crystalline CuTa on amorphous Al2O3 with 2 O/nm² between them by ML-r2SCAN meta-GGA (remark: a learned potential made the glass) => unrelaxed work of separation 2.8 J/m²
calcium/a-SiO₂ interface by ML-r2SCAN meta-GGA (remark: a learned potential made the glass) => unrelaxed work of separation 3.3 J/m²
La₃Ti/a-ZrO₂ interface by ML-r2SCAN meta-GGA (remark: a learned potential made the glass) => unrelaxed work of separation 3.9 J/m²
triiron aluminide/a-HfO₂ interface, interfacial oxygen 4.5 nm⁻² by ML-r2SCAN meta-GGA (remark: a learned potential made the glass) => unrelaxed work of separation 3.2 J/m²